Output of a DFT surrogate for possibly hypothetical materials (not calculations)

- Li6W8SbBr24 (C2/c), (100) surface: ML-DFT (r2SCAN) ionization potential 5.85 eV
- KRuH3 (P63/mmc): ML-DFT (r2SCAN) (remark: without LO-TO splitting) highest zone-center phonon frequency 1761 cm⁻¹
- Pnma PtSi(100)/P-6m2 GaSe(0001) interface: ML-r²SCAN+rVV10 with HSE06 band edges (remark: this method failed a lab check) electron barrier 0.65 eV
- orthorhombic TaHf2ScO8 (Immm): ML-PBE0 static dielectric constant 33.0
- MoSi2(110)–1L MoTe2 interface: ML-r²SCAN+rVV10 unrelaxed work of separation 0.92 J/m²
- tetragonal ReGd2O5 (P4/n), neutral rhenium vacancy, Re-rich: ML-DFT (r2SCAN) formation energy 5.21 eV
- (122) orthorhombic AgPtMg2 surface (Pmmm): ML-DFT (r2SCAN) work function 4.03 eV
- Ag3Sb2GeTe6 (C2/m): ML-r²SCAN+rVV10 plasma frequency 3.49 eV
- amorphous Al32Ge38S30: ML-r²SCAN with HSE06's shift (remark: a learned potential made the glass; this method failed a lab check) estimated Tauc gap 1.47 eV
- hexagonal HfAg4Te4 (P63mc): ML-DFT (r2SCAN) mean electron effective mass 1.00 electron masses
- monoclinic UZr2Pu2Cs3Te10 (C2/m): ML-hybrid DFT (HSE06) estimated band gap 0.18 eV
- LiGaS2 (P3m1): ML-DFT (r2SCAN) shear modulus 19.9 GPa